Learned estimates of DFT results for possibly hypothetical materials.

Nb on Mo's site in MoO3 [R-3c] was studied in ML-hybrid DFT (HSE06) (remark: further charges may be stable), where its acceptor ionization energy (0/-1) equals 0.58 eV. Within ML-DD-RSH-CAM, S vacancy in Cu3N4S3Cl3 [Pnma] (remark: further charges may be stable) is found to have an acceptor ionization energy (0/-1) of 2.51 eV. Within ML-DD-RSH-CAM, the Hᵢ defect in MoTiS₄ [Cmm2] (remark: further charges may be stable) is found to have an acceptor ionization energy (0/-1) of 0.77 eV. Within ML-r2SCAN with HSE06 band edges, the As_S defect in GaCdCuS₃ [Cm] (remark: further charges may be stable) is found to have an acceptor ionization energy (0/-1) of 0.48 eV. The Vac_Sb defect in ordered Ga₀.₇₅Al₀.₂₅Sb [I4̄2m] was studied in ML-DD-RSH-CAM (remark: further charges may be stable), where its acceptor ionization energy (0/-1) equals 0.59 eV. The Eu_Mg defect in MgSO₄·H₂O [C2/c] was studied in ML-r2SCAN with HSE06 band edges (remark: further charges may be stable), where its acceptor ionization energy (0/-1) equals 6.62 eV. Within ML-hybrid DFT (HSE06), the Vac_Ta defect in TaDySr₂O₆ [P2₁/c] (remark: further charges may be stable; 4f levels left out) is found to have an acceptor ionization energy (0/-1) of 1.93 eV. Within ML-r2SCAN with HSE06 band edges, the Zr_La defect in monoclinic La₂SiO₅ (remark: further charges may be stable) is found to have an acceptor ionization energy (0/-1) of 5.73 eV. The C_Sb defect in BaSb₂O₆ [P3̄1m] was studied in ML-r2SCAN with HSE06 band edges (remark: further charges may be stable), where its acceptor ionization energy (0/-1) equals 2.35 eV. The Pd_Al defect in AlMg₂AgTe₄ [I4̄2m] was studied in ML-r2SCAN+rVV10 with HSE06 band edges (remark: further charges may be stable), where its acceptor ionization energy (0/-1) equals 1.04 eV. The Sbᵢ defect in wurtzite BSb was studied in ML-hybrid DFT (HSE06) (remark: further charges may be stable), where its acceptor ionization energy (0/-1) equals 0.64 eV. The Li_Hg defect in ordered Mg₀.₇₅Hg₀.₂₅Te [P4̄3m] was studied in ML-r2SCAN+rVV10 with HSE06 band edges (remark: further charges may be stable), where its acceptor ionization energy (0/-1) equals 0.33 eV. The Vac_S defect in InSbS [Pnma] was studied in ML-r2SCAN+rVV10 with HSE06 band edges (remark: further charges may be stable), where its acceptor ionization energy (0/-1) equals 1.24 eV. The Ge_As defect in MgCa₂As₂ [Cmc2₁] was studied in ML-r2SCAN+rVV10 with HSE06 band edges (remark: further charges may be stable), where its acceptor ionization energy (0/-1) equals 0.59 eV. Cd on Se's site in Mg3CdSe4 [P-43m] was studied in ML-DD-RSH-CAM (remark: further charges may be stable), where its acceptor ionization energy (0/-1) equals 3.75 eV. The Sn_Sb defect in ordered BeGe₀.₅Si₀.₅Sb₂ [I4̄] was studied in ML-r2SCAN with HSE06 band edges (remark: further charges may be stable), where its acceptor ionization energy (0/-1) equals 0.04 eV. Within ML-hybrid DFT (HSE06), As vacancy in Mg2Ge2AsP3 [P4/mbm] (remark: further charges may be stable) is found to have an acceptor ionization energy (0/-1) of 0.73 eV. Within ML-r2SCAN with HSE06 band edges, interstitial F in C7H10F6O4 [C2/c] (remark: further charges may be stable) is found to have an acceptor ionization energy (0/-1) of 3.14 eV. The Ce_Na defect in Na₃SbO₃ [I4̄3m] was studied in ML-r2SCAN with HSE06 band edges (remark: further charges may be stable), where its acceptor ionization energy (0/-1) equals 3.24 eV. Within ML-DD-RSH-CAM, Ho on Ca's site in Ca2Al2O5 [Fmmm] (remark: further charges may be stable; 4f levels left out) is found to have an acceptor ionization energy (0/-1) of 6.61 eV. Within ML-hybrid DFT (HSE06), the Cr_Al defect in Al₂InSb₃ [Cc] (remark: further charges may be stable) is found to have an acceptor ionization energy (0/-1) of 0.50 eV. The Ni_Ga defect in ordered Ga₀.₈Al₀.₂Sb [R3m] was studied in ML-r2SCAN+rVV10 with HSE06 band edges (remark: further charges may be stable), where its acceptor ionization energy (0/-1) equals 0.12 eV. Within ML-r2SCAN+rVV10 with HSE06 band edges, the Vac_Ga defect in GaCuSb₂O₆ [P3̄1c] (remark: further charges may be stable) is found to have an acceptor ionization energy (0/-1) of 0.19 eV.